the interface between largely disordered Hf3Ru and amorphous HfO2, interfacial oxygen 4.5 nm⁻² was studied in ML-r2SCAN (remark: a learned potential made the glass), where its work of adhesion Wad for rigid separation equals 3.92 J m-2.
orthorhombic Ag2ScGaSe4 in Pmn21, orthorhombic (at 300 K) was studied in ML-r2SCAN+rVV10, where its isotopically pure lattice thermal conductivity equals 0.46 W m-1 K-1.
Within an ML model of an optimally tuned hybrid with spin-orbit coupling, orthorhombic RbCaAsO4 in Cmcm, orthorhombic is found to have a predicted VBM–CBM gap of 7.36 eV.
the Li(100) [Im-3m]/AgInO2(01-12) [R-3m] interface was studied in ML-r2SCAN+rVV10 (remark: this method failed a lab check), where its ideal work of separation equals 2.45 J m-2.
trigonal RuNi4Ba in P31m, trigonal was studied in ML-HSE06, where its predicted VBM–CBM gap equals 0.00 eV.
Within ML-r2SCAN, quasi-harmonic to first order, UCoGa2 in Cmcm is found to have a mean linear thermal expansion coefficient at 300 K from r2SCAN of 12.8 ×10⁻⁶ K⁻¹.
the interface between MgPd and amorphous ZrO2 was studied in ML-r2SCAN (remark: a learned potential made the glass; this method failed a lab check), where its gate electrode EWF equals 3.77 eV.
monoclinic Ca2AlSi(10-1) surface in P21/m, monoclinic was studied in an ML model of the study of adsorption in HSE06 (starting from r2SCAN's structures), where its oxygen adsorption energy calculated with the HSE06 hybrid functional equals -1.88 eV.